Estimated by a model fitted to DFT

Cr (110) grown on Cu$_2$HgSiTe$_4$ (110) / ML-r2SCAN+rVV10 (remark: this method failed a lab check: work of separation) / work per unit area to separate the interface into two free surfaces 2.1 J/m2
Pd (110) grown on CuMnAs (001) / ML-r2SCAN+rVV10 / work per unit area to separate the interface into two free surfaces 3.9 J/m2
Cmcm SrSn(111) on Im-3m Fe(110) / ML-r2SCAN+rVV10 / work per unit area to separate the interface into two free surfaces 2.2 J/m2
Pna21 BeSiN2(010) on I-42m Ag2BaGeS4(001) / ML-r2SCAN+rVV10 / work per unit area to separate the interface into two free surfaces 1.1 J/m2
Cs$_2$PbCl$_6$ (100) grown on Cu$_3$VS$_4$ (100) / ML-r2SCAN+rVV10 / work per unit area to separate the interface into two free surfaces 0.5 J/m2
AlN (10$\bar{1}$0) grown on SrNiF$_6$ (10$\bar{1}$0) / ML-r2SCAN+rVV10 / work per unit area to separate the interface into two free surfaces 1.7 J/m2
MoSi$_2$ (001) grown on CsHgF$_3$ (100) / ML-r2SCAN+rVV10 (remark: this method failed a lab check: work of separation) / work per unit area to separate the interface into two free surfaces 2.7 J/m2
Sn (101) grown on Al (110) / ML-r2SCAN+rVV10 / work per unit area to separate the interface into two free surfaces 1.3 J/m2
AlF$_3$ (10$\bar{1}$4) grown on tetragonal BaTiO$_3$ (110) / ML-r2SCAN+rVV10 / work per unit area to separate the interface into two free surfaces 1.7 J/m2
Im-3m Li(100) on P6/mmm CoSn(0001) / ML-r2SCAN+rVV10 / work per unit area to separate the interface into two free surfaces 2 J/m2
P42/nmc ZrO2(001) on F-43m SiC(110) / ML-r2SCAN+rVV10 / work per unit area to separate the interface into two free surfaces 2.9 J/m2
CaO$_2$ (001) grown on CaAgAs (10$\bar{1}$0) / ML-r2SCAN+rVV10 / work per unit area to separate the interface into two free surfaces 1.6 J/m2
BaSb$_2$O$_6$ (10$\bar{1}$1) grown on ferroelectric orthorhombic ZrO$_2$ (110) / ML-r2SCAN+rVV10 / work per unit area to separate the interface into two free surfaces 1.8 J/m2
HfMo$_2$ (100) grown on Pt (110) / ML-r2SCAN+rVV10 / work per unit area to separate the interface into two free surfaces 6.7 J/m2
Pm-3m PrCd(111) on P4/mmm TaRu(101) / ML-r2SCAN+rVV10 / work per unit area to separate the interface into two free surfaces 2.8 J/m2
Sc$_5$Si$_3$ (10$\bar{1}$0) grown on Hf$_2$Te (001) / ML-r2SCAN+rVV10 / work per unit area to separate the interface into two free surfaces 1.9 J/m2
In (110) grown on Ti$_2$O$_3$ (0001) / ML-r2SCAN+rVV10 / work per unit area to separate the interface into two free surfaces 1.5 J/m2
Zr$_3$AlN (010) grown on HfSiO$_4$ (101) / ML-r2SCAN+rVV10 (remark: this method failed a lab check: work of separation) / work per unit area to separate the interface into two free surfaces 2.3 J/m2
TaTe$_4$ (100) grown on ScNbO$_4$ (11$\bar{1}$) / ML-r2SCAN+rVV10 (remark: this method failed a lab check: work of separation) / work per unit area to separate the interface into two free surfaces 0.4 J/m2
CuAl$_2$ (110) grown on rhombohedral Al$_2$O$_3$ (0001) / ML-r2SCAN+rVV10 (remark: this method failed a lab check: work of separation) / work per unit area to separate the interface into two free surfaces 2.1 J/m2
Hf$_2$Ge (112) grown on Rh (111) / ML-r2SCAN+rVV10 / work per unit area to separate the interface into two free surfaces 4.9 J/m2
hexagonal NbN (10$\bar{1}$1) grown on Ti$_2$GaN (0001) / ML-r2SCAN+rVV10 / work per unit area to separate the interface into two free surfaces 4 J/m2
V$_3$Si (100) grown on PdSi (101) / ML-r2SCAN+rVV10 / work per unit area to separate the interface into two free surfaces 3.5 J/m2
Imma MgB7(001) on R-3m Ba3Nb2O8(0001) / ML-r2SCAN+rVV10 / work per unit area to separate the interface into two free surfaces 1.1 J/m2
YPt$_3$ (110) grown on Ba$_3$P$_4$ (010) / ML-r2SCAN+rVV10 (remark: this method failed a lab check: work of separation) / work per unit area to separate the interface into two free surfaces 2.8 J/m2
P6/mmm YCu5(10-10) on C2/m As2Te3(100) / ML-r2SCAN+rVV10 (remark: this method failed a lab check: work of separation) / work per unit area to separate the interface into two free surfaces 1.9 J/m2
P3121 GeO2(10-10) on I4/mcm Ba3SiO5(110) / ML-r2SCAN+rVV10 / work per unit area to separate the interface into two free surfaces 2.7 J/m2
I4/mmm Gd2BiO2(101) on Fm-3m Li2S(111) / ML-r2SCAN+rVV10 (remark: this method failed a lab check: work of separation) / work per unit area to separate the interface into two free surfaces 0.8 J/m2
CoAl (100) grown on ZrPtGe (101) / ML-r2SCAN+rVV10 / work per unit area to separate the interface into two free surfaces 4.8 J/m2
Sn (100) grown on Bi$_4$Te$_3$ (10$\bar{1}$4) / ML-r2SCAN+rVV10 (remark: this method failed a lab check: work of separation) / work per unit area to separate the interface into two free surfaces 0.7 J/m2
Pt$_2$Si$_3$ (0001) grown on Cs$_2$Se$_3$ (110) / ML-r2SCAN+rVV10 (remark: this method failed a lab check: work of separation) / work per unit area to separate the interface into two free surfaces 0.7 J/m2
RuO$_2$ (100) grown on CaS (100) / ML-r2SCAN+rVV10 (remark: this method failed a lab check: work of separation) / work per unit area to separate the interface into two free surfaces 0.7 J/m2